Crystal; Space group; Case; Functional; Result
Ga₃LaN₄; Cmc2₁; -; an ML model of a calculation of effective masses (r2SCAN on HSE06's structure, without spin-orbit coupling); average effective mass of holes 1.67 m0
Cs3Sn2TeF11; P-43n; -; ML-r2SCAN meta-GGA; mh 28.3 m0
CaPt4As6; C2/c; -; ML-r2SCAN meta-GGA; mh 0.41 m0
magnesium fluoroborate (Mg(BF₄)₂); C2/c; -; ML-r2SCAN meta-GGA; mh 19.0 m0
RbNa₂Ga₃H₁₂; R3̄m; -; ML-r2SCAN meta-GGA; mh 1.78 m0
Li₂TlTbBr₆; R3̄; -; ML-r2SCAN+rVV10; mh 1.30 m0
CsK₃Mn₄O₁₆; P3; -; ML-r2SCAN meta-GGA; mh 27.4 m0
Fr₃CsPb₄I₁₀Br₂; Amm2; carriers: both; ML-HSE06 with spin-orbit coupling where it matters, averaged at 300 K; HSE06 mean hole effective mass mh* 0.35 m0
Sn₆As₇P; C2; -; ML-r2SCAN+rVV10; mh 0.39 m0
BaMn₂VSiF₁₂; P1̄; -; ML-r2SCAN meta-GGA; mh 47 m0
K₃Lu₂GaO₆; Fdd2; -; ML-r2SCAN meta-GGA; mh 3.3 m0
BiIn₃Se₆; P2₁/m; -; ML-r2SCAN+rVV10; mh 1.17 m0